Approximate values from a learned model.

With ML-r2SCAN meta-GGA, we obtain for the (001) surface of Ca(N3)2 [P21/m] an isotropic surface stress f (tensile positive) of 0.01 N/m.
With ML-r²SCAN+rVV10, we obtain for the (11-20) surface of gallium arsenide (GaAs) [P6_3mc] an isotropic surface stress f (tensile positive) of 0.44 N/m.
With ML-r2SCAN meta-GGA, we obtain for the ScRh(110) surface [Pm-3m] an isotropic surface stress f (tensile positive) of 2.34 N/m.
With ML-r2SCAN meta-GGA, we obtain for the Fe2Si4NiAgMo2(001) surface [P-4m2] an isotropic surface stress f (tensile positive) of 1.41 N/m.